# Machine-learning estimates (not simulated directly)

[ML-r2SCAN+rVV10] ZrSiSeTe3 (Cmc21): hole mass = 0.52 m_e
[ML-r2SCAN+rVV10] Fr5NaCd6InCl21 (P-1): hole mass = 4.8 m_e
[ML-r2SCAN+rVV10] C7H5FN2Cr (P21/c): hole mass = 16.1 m_e
[ML-r²SCAN] RbAgCaO2 (C2/m): hole mass = 3.8 m_e
[ML-r2SCAN+rVV10] CuSiAgGeAs2S8 (Pmna): hole mass = 2.51 m_e
[ML-r2SCAN+rVV10] UHF2 (P63/mmc): hole mass = 18.3 m_e
[ML-r²SCAN] GdLa3O6 (C2): hole mass = 5.6 m_e
[ML-r2SCAN+rVV10] K2NaCe3Se6Cl3 (P1): hole mass = 3.4 m_e
[ML-r2SCAN+rVV10] K2Na2PbF6 (C2/m): hole mass = 5.7 m_e
[ML-HSE06 with spin-orbit coupling where it matters, averaged at 300 K] LiMgH3 (R-3): mean hole mass in HSE06 = 1.10 mₑ
[ML-r²SCAN] Na3Ca2NpS6 (P-1): hole mass = 9.1 m_e
[ML-r2SCAN+rVV10] Fr2OsBr6 (Fm-3m): hole mass = 5.5 m_e
[ML-r2SCAN+U] Ca2CuO2Br2 (I4/mmm): hole mass = 0.57 m_e
[ML-r²SCAN] Rb2CaTa2S7 (I4/mmm): hole mass = 1.28 m_e
[ML-r²SCAN] Mg2SeS (P-6m2): hole mass = 0.98 m_e
[ML-r²SCAN] Ba5Ta2O9(O2) (C2/c): hole mass = 4.8 m_e